Rough figures, taken from calculations and perturbed at random

- wurtzite GaN (P63mc), Be on Ga's site next to Fe on Ga's site: approximate hybrid DFT (HSE06) binding energy (positive if they attract) (Be_Ga(-1) + Fe_Ga(-1) → Be_Ga–Fe_Ga(-2)) -0.27 eV
- c-Si, boron–nitrogen complex (B_Si–N_Si): approximate hybrid DFT (HSE06) binding energy (positive if they attract) (B_Si(-1) + N_Si(0) → B_Si–N_Si(-1)) 0.28 eV
- 4H-SiC, phosphorus–vacancy complex (P_C–Vac_Si): approximate hybrid DFT (HSE06) (remark: P_C–v_Si can rearrange into a lower defect; v_Si(-4) may not be converged; v_Si can rearrange into a lower defect) binding energy (positive if they attract) (P_C(+1) + v_Si(-4) → P_C–v_Si(-3)) 3.42 eV
- polar orthorhombic HfO2 (Pca21), scandium–zirconium complex (Sc_Hf–Zr_Hf): approximate hybrid DFT (HSE06) (remark: the host may rearrange around Sc_Hf(+1)) binding energy (positive if they attract) (Sc_Hf(+1) + Zr_Hf(0) → Sc_Hf–Zr_Hf(+1)) 0.17 eV